Estimates for ideal, clean interfaces

{"compound": "Im-3m Mo(100) on P4/nmm ZrS(001)", "method": "surrogate r2SCAN+rVV10", "work of separation (WoS) [J m⁻²]": 2.57}
{"compound": "Nb₃B₄(001)/hexagonal Co(0001) interface", "method": "surrogate r2SCAN+rVV10", "work of separation (WoS) [J m⁻²]": 4.35}
{"compound": "Ag(001) on BaWO4(101) (scheelite structure)", "method": "surrogate r2SCAN+rVV10", "remark": "this method failed a lab check: a work of adhesion's change between two substrates", "interfacial cleavage energy [J m⁻²]": 0.49}
{"compound": "V(110)/TiO₂(101) (I4₁/amd) interface", "method": "surrogate r2SCAN+rVV10", "remark": "this method failed a lab check: work of separation", "work of separation (WoS) [J m⁻²]": 2.78}
{"compound": "Cu(110)/NbP(001) interface", "method": "surrogate r2SCAN+rVV10", "work of separation (WoS) [J m⁻²]": 3.71}
{"compound": "FePd(101)/PtS(100) interface", "method": "surrogate r2SCAN+rVV10", "remark": "this method failed a lab check: work of separation", "work of separation (WoS) [J m⁻²]": 2.26}
{"compound": "Os(0001) on top of Sc-terminated ScB₂(0001) (aluminium diboride type)", "method": "surrogate r2SCAN+rVV10", "remark": "this method has passed no lab check, and failed one on pairs that react", "interfacial cleavage energy [J m⁻²]": 4.68}
{"compound": "NdSe(100)/ThS₂(100) interface", "method": "surrogate r2SCAN+rVV10", "remark": "this method failed a lab check: work of separation", "work of separation (WoS) [J m⁻²]": 1.21}
{"compound": "HgCdTe₂(100) [zincblende (110)]/CaIr₂P₂(101̄0) interface", "method": "surrogate r2SCAN+rVV10", "work of separation (WoS) [J m⁻²]": 1.02}
{"compound": "ZnSnAs₂(110)/BaZnF₄(010) interface", "method": "surrogate r2SCAN+rVV10", "work of separation (WoS) [J m⁻²]": 0.58}
{"compound": "Pm-3m NdCd(100) on P4/mmm CuAu(001)", "method": "surrogate r2SCAN+rVV10", "work of separation (WoS) [J m⁻²]": 3.08}
{"compound": "WSi₂(001)/V₂AlC(0001) interface", "method": "surrogate r2SCAN+rVV10", "work of separation (WoS) [J m⁻²]": 4.86}
{"compound": "SrY₂O₄(001)/Ga₂AsP(100) [zincblende (110)] interface", "method": "surrogate r2SCAN+rVV10", "work of separation (WoS) [J m⁻²]": 0.85}
{"compound": "LaSb(100)/CdCl₂(0001) interface", "method": "surrogate r2SCAN+rVV10", "remark": "this method failed a lab check: work of separation", "work of separation (WoS) [J m⁻²]": 0.24}
{"compound": "TaSi₂(0001)/LiOH(001) interface", "method": "surrogate r2SCAN+rVV10", "remark": "this method failed a lab check: work of separation", "work of separation (WoS) [J m⁻²]": 0.59}
{"compound": "Cu₂GeTe₃(101)/Cu₂SnTe₃(101) interface", "method": "surrogate r2SCAN+rVV10", "work of separation (WoS) [J m⁻²]": 0.79}
{"compound": "TaN(101̄1) (P6̄2m)/LuMg(100) interface", "method": "surrogate r2SCAN+rVV10", "work of separation (WoS) [J m⁻²]": 3.49}
{"compound": "SrSn(010)/Si(111) interface", "method": "surrogate r2SCAN+rVV10", "remark": "this method failed a lab check: work of separation", "work of separation (WoS) [J m⁻²]": 1.51}
{"compound": "HfIr₃(111)/Ti₂AlC(0001) interface", "method": "surrogate r2SCAN+rVV10", "work of separation (WoS) [J m⁻²]": 5.69}
{"compound": "Ti₅Si₃(101̄0)/RbErO₂(101̄4) interface", "method": "surrogate r2SCAN+rVV10", "remark": "this method failed a lab check: work of separation", "work of separation (WoS) [J m⁻²]": 1.67}
{"compound": "YPt₃(110)/Ca(110) interface", "method": "surrogate r2SCAN+rVV10", "work of separation (WoS) [J m⁻²]": 4.12}
{"compound": "6H SiC(0001)A/SnS₂(0001) interface", "method": "surrogate r2SCAN+rVV10", "work of separation (WoS) [J m⁻²]": 1.13}
{"compound": "Pt(110)/Ag₂SO₄(011) interface", "method": "surrogate r2SCAN+rVV10", "remark": "this method failed a lab check: work of separation", "work of separation (WoS) [J m⁻²]": 1.7}
{"compound": "Nb₂Se₃(101̄)/GaAs(110) interface", "method": "surrogate r2SCAN+rVV10", "remark": "this method failed a lab check: work of separation", "work of separation (WoS) [J m⁻²]": 0.35}